ML estimates for known or invented materials.

With ML-r2SCAN, we obtain for Hf3Mo/a-SiO2 (remark: a learned potential made the glass; this method failed a lab check) an effective work function of 3.67 eV. With ML-r2SCAN, we obtain for crystalline Ru3Al/a-HfO2, interfacial oxygen 7 nm⁻² (remark: a learned potential made the glass; this method failed a lab check) an effective work function of 4.86 eV. With ML-r2SCAN, we obtain for largely disordered AlHf/a-ZrO2, interfacial oxygen 7 nm⁻² (remark: a learned potential made the glass; this method failed a lab check) an effective work function of 3.55 eV. With ML-r2SCAN, we obtain for Au3Ta/a-HfSiO4 (remark: a learned potential made the glass; this method failed a lab check) an effective work function of 4.65 eV. With ML-r2SCAN, we obtain for Rh on amorphous ZrO2 (remark: a learned potential made the glass; this method failed a lab check) an effective work function of 4.76 eV. Calculations on W3Rh/a-ZrO2 with ML-r2SCAN (remark: a learned potential made the glass; this method failed a lab check) yield an effective work function of 4.15 eV. With ML-r2SCAN, we obtain for crystalline PdN/a-HfSiO4, interfacial oxygen 2 nm⁻² (remark: a learned potential made the glass; this method failed a lab check) an effective work function of 5.16 eV. With ML-r2SCAN, we obtain for crystalline Hf3Sb/a-ZrO2 (remark: a learned potential made the glass; this method failed a lab check) an effective work function of 3.58 eV. Calculations on AuSc/a-HfSiO4 with ML-r2SCAN (remark: a learned potential made the glass; this method failed a lab check) yield an effective work function of 3.80 eV. Calculations on HfSi on amorphous HfSiO4 with 4.5 O/nm² between them with ML-r2SCAN (remark: a learned potential made the glass; this method failed a lab check) yield an effective work function of 4.19 eV. With ML-r2SCAN, we obtain for iron palladium/a-HfO2 (remark: a learned potential made the glass; this method failed a lab check) an effective work function of 4.60 eV. With ML-r2SCAN, we obtain for crystalline Os3Ru/a-HfO2 (remark: a learned potential made the glass; this method failed a lab check) an effective work function of 4.58 eV.